Estimates only: a machine-learned model predicted what each named method would give, and no value below is a calculation or measurement. Some random noise has been added.

Within the surrogate HSE06 approximation, the neutral-pair binding energy for Au at a site normally held by Y with one Cl atom in an interstitial position as its nearest neighbour in bixbyite Y2O3 takes the value 1.0 eV.
Method: surrogate HSE06; property: interstitial-to-cluster binding energy; structure: an extra Au atom between lattice sites attached to a vacancy with two Te on neighbouring lattice sites in Si (Fd-3m) (remark: all defects neutral); value: 4.00 eV.
If you need the association energy (energy released on pairing, with all species neutral) for a complex of one Ba atom in place of a host Zn atom and the Se-on-O substitution at nearest-neighbour separation in InGaZnO4 (P2/m), surrogate HSE06 gives -0.3 eV.
For the relaxed separation work (lower of the values for leaving the impurity on the film or on the substrate) for the Tl(0001)/PtCoO2(11-20) (delafossite structure) junction incorporating O at an areal density of 12.7 nm^-2 (remark: this method has passed no lab check, and failed one on pairs that react), the surrogate r2SCAN+rVV10 value is 1.5 J/m2.
Checked the surrogate HSE06 neutral-pair binding energy (positive when the pair is more stable than its separate neutral parts) for Si (Fd-3m) with interstitial Pd sitting right next to O substituting for Si and got 1.9 eV.
Modelling a pair of adjacent defects in silicon comprising an extra Mo atom between lattice sites and substitutional Cd (remark: all defects neutral) with surrogate HSE06, one finds that the pair binding energy is about 1.90 eV.
The work of separation after relaxation that surrogate r2SCAN+rVV10 assigns to Al3Sc(111) in contact with molybdenum disilicide-type WSi2(001) across an interface containing Cr at a coverage of 1/4 ML (remark: this method has passed no lab check, and failed one on pairs that react) is about 3.2 J/m².
The work of separation that surrogate r2SCAN assigns to Al3Sc(111) on C49-type TiSi2(010) with N at 0.44 monolayer coverage trapped beneath the film (remark: not checked against measurements) is 1.6 J/m2.
If surrogate r2SCAN is used for one Zn atom in place of a host Si atom at the Si(001) face beneath a layer of NbCo2Ga (relaxed from COD 1524143) (remark: an idealized interface), the resulting interfacial segregation energy is -3.7 eV.
The short answer is that the surrogate HSE06 pairing energy (isolated neutral defects minus neutral pair, positive if bound) for rutile TiO2 containing the Ti monovacancy and a vacancy left by a missing O atom as nearest neighbours is about 5.3 eV.
For reference, the surrogate HSE06 pairing energy (isolated neutral defects minus neutral pair, positive if bound) for a pair of adjacent defects in monolayer WSe2 comprising a single Hf adatom and one S atom in place of a host Se atom is 0.2 eV.
Checked the surrogate HSE06 interstitial-to-cluster binding energy for the complex formed when the Ti_i defect joins the dopant-decorated vacancy Te4V in silicon (remark: all defects neutral) and got 0.13 eV.
The surrogate r2SCAN+rVV10 prediction for the interfacial work of separation of the interface between Na(110) and fluorite-type SrF2(111) containing 4.2e14 atoms/cm² of Cr (remark: this method failed a lab check: a work of adhesion's change between two substrates) is 0.62 J/m².
